{"formula": "CaY2Po4", "sg": "Cmcm", "xc": "ML-r2SCAN+rVV10", "c-axis hole mass m_h,c [m₀]": 0.25}
{"formula": "LaAuI2", "sg": "C2/m", "xc": "ML-r2SCAN+rVV10", "c-axis hole mass m_h,c [m₀]": 1.4}
{"formula": "La3ScSe6", "sg": "Pnnm", "xc": "ML-r2SCAN+rVV10", "c-axis hole mass m_h,c [m₀]": 0.5}
{"formula": "HfTeSe4", "sg": "P21212", "xc": "ML-r2SCAN", "c-axis hole mass m_h,c [m₀]": 1.2}
{"formula": "Ba(H2Se)(SeH)2", "sg": "Pmc21", "xc": "ML-r2SCAN+rVV10", "c-axis hole mass m_h,c [m₀]": 2.2}
{"formula": "BaNi4O8", "sg": "R-3m", "xc": "ML-r2SCAN+U", "c-axis hole mass m_h,c [m₀]": 13}
{"formula": "Mg2MnSnO6", "sg": "R3", "xc": "ML-r2SCAN", "c-axis hole mass m_h,c [m₀]": 4}
{"formula": "K2RbScBi2", "sg": "Ibam", "xc": "ML-r2SCAN+rVV10", "c-axis hole mass m_h,c [m₀]": 0.4}